ML estimates

When melt-quenched amorphous Si0.96Zr0.04O1.714N0.19 is calculated with ML-r2SCAN+rVV10 (remark: a learned potential made the glass), the density is 2.41 g/cm³.
We ran ML-r2SCAN+rVV10 on amorphous Si24Se40S14Te22 (remark: a learned potential made the glass) and found that its density is 3.67 g/cm³.
We ran ML-r2SCAN+rVV10 on melt-quenched amorphous As28Te72 (remark: a learned potential made the glass) and found that its density is 5.51 g/cm³.
We ran ML-r2SCAN+rVV10 on melt-quenched amorphous 62.4WO3-22.6SnO2-7.5In2O3-7.5BaO (mol%) (remark: a learned potential made the glass) and found that its density is 6.03 g/cm³.
We ran ML-r2SCAN+rVV10 on amorphous Ge49Sb17Te20Se14 (remark: a learned potential made the glass) and found that its density is 5.41 g/cm³.
When a-Mo91Al9 is calculated with ML-DFT (r2SCAN) (remark: a learned potential made the glass), the density is 9.33 g/cm³.
We ran ML-DFT (r2SCAN) on melt-quenched amorphous W67N19Ir14 (remark: a learned potential made the glass) and found that its density is 16.65 g/cm³.
We ran ML-r2SCAN+rVV10 on melt-quenched amorphous 52.4HfO2-40.6SiO2-7Ta2O5 (mol%) (remark: a learned potential made the glass) and found that its density is 6.28 g/cm³.
When a-Co63Fe26P11 is calculated with ML-DFT (r2SCAN) (remark: a learned potential made the glass), the density is 8.12 g/cm³.
We ran ML-r2SCAN+rVV10 on melt-quenched amorphous 59.5SiO2-13.1B2O3-21.4TiO2-6Al2O3 (mol%) (remark: a learned potential made the glass) and found that its density is 2.39 g/cm³.
When amorphous Si61Y25Hf8Al6 oxynitride with 20% N is calculated with ML-r2SCAN+rVV10 (remark: a learned potential made the glass), the density is 3.91 g/cm³.
We ran ML-DFT (r2SCAN) on a-Co67Zr25P8 (remark: a learned potential made the glass) and found that its density is 7.91 g/cm³.
When melt-quenched amorphous 60.7In2O3-18.7K2O-7.5Al2O3-13.1GeO2 (mol%) is calculated with ML-r2SCAN+rVV10 (remark: a learned potential made the glass), the density is 5.66 g/cm³.
When amorphous Hf91Mg9 oxynitride with 6% N is calculated with ML-r2SCAN+rVV10 (remark: a learned potential made the glass), the density is 9.25 g/cm³.
When melt-quenched amorphous Si0.37Al0.36Hf0.23Zr0.04O0.728N0.728 is calculated with ML-r2SCAN+rVV10 (remark: a learned potential made the glass), the density is 4.97 g/cm³.
When amorphous Ga75Sn25 oxide is calculated with ML-r2SCAN+rVV10 (remark: a learned potential made the glass), the density is 5.71 g/cm³.